Values estimated by a neural network for real and hypothetical materials.

formula & theory & remark & reversible work of separation per unit interface area [J/m^2] \\
\hline
double-layer Sn₂Ga₂S₅ & ML-r²SCAN+rVV10 & this method failed a lab check & 0.331 \\
double-layer WAg₂Se₄ & ML-r²SCAN+rVV10 & this method failed a lab check & 0.280 \\
double-layer YSe₃ & ML-r²SCAN+rVV10 & this method failed a lab check & 0.372 \\
double-layer CaSe₃ & ML-r²SCAN+rVV10 & this method failed a lab check & 0.334 \\
double-layer TaSe₂I₂ & ML-r²SCAN+rVV10 & this method failed a lab check & 0.233 \\
double-layer PdO₂ & ML-r²SCAN+rVV10 & this method failed a lab check & 0.384 \\
double-layer ZnSb₂F₁₂ & ML-r²SCAN+rVV10 & this method failed a lab check & 0.316 \\
double-layer CNCl & ML-r²SCAN+rVV10 & this method failed a lab check & 0.137 \\
double-layer KTe₂Br & ML-r²SCAN+rVV10 & this method failed a lab check & 0.294 \\
BL MgBr₂ (SG #164) & ML-r²SCAN+rVV10 & this method failed a lab check & 0.175 \\
bilayer CrAgP2S6 & ML-r²SCAN+rVV10 & this method failed a lab check & 0.252 \\
bilayer La2SiBr2 & ML-r²SCAN+rVV10 & this method failed a lab check & 0.203 \\
double-layer CoO(OH) & ML-r²SCAN+rVV10 & this method failed a lab check & 0.877 \\
double-layer CaTiBr₆ & ML-r²SCAN+rVV10 & this method failed a lab check & 0.209 \\
bilayer NbTe2 & ML-r²SCAN+rVV10 & this method failed a lab check & 0.452 \\
double-layer CoLi₂S₄ & ML-r²SCAN+rVV10 & this method failed a lab check & 0.369 \\
double-layer MoCdSeO₆ & ML-r²SCAN+rVV10 & this method failed a lab check & 0.509 \\
bilayer Ta2LiS4 & ML-r²SCAN+rVV10 & this method failed a lab check & 0.391 \\
bilayer MgB2Se6 & ML-r²SCAN+rVV10 & this method failed a lab check & 0.264 \\
double-layer Th₅P₂Se₄ & ML-r²SCAN+rVV10 & this method failed a lab check & 0.340 \\
bilayer CdPSe3 & ML-r²SCAN+rVV10 & this method failed a lab check & 0.249 \\
bilayer CuC3NH4I & ML-r²SCAN+rVV10 & this method failed a lab check & 0.224 \\
double-layer TiOBr & ML-r²SCAN+rVV10 & this method failed a lab check & 0.232 \\
double-layer ZnAl₂O₄ & ML-r²SCAN+rVV10 & this method failed a lab check & 0.445 \\
bilayer FeCl2 & ML-r²SCAN+rVV10 & this method failed a lab check & 0.207 \\
double-layer HfOsS₄ & ML-r²SCAN+rVV10 & this method failed a lab check & 0.326 \\
double-layer Ni₂AlTe₂ & ML-r²SCAN+rVV10 & this method failed a lab check & 0.354 \\
double-layer SrZrBr₆ & ML-r²SCAN+rVV10 & this method failed a lab check & 0.221 \\
double-layer CuTe & ML-r²SCAN+rVV10 & this method failed a lab check & 0.344 \\
double-layer MnSe₃ & ML-r²SCAN+rVV10 & this method failed a lab check & 0.368 \\
bilayer Ni2SbTe2 & ML-r²SCAN+rVV10 & this method failed a lab check & 0.423 \\
double-layer CdPTe₃ & ML-r²SCAN+rVV10 & this method failed a lab check & 0.271 \\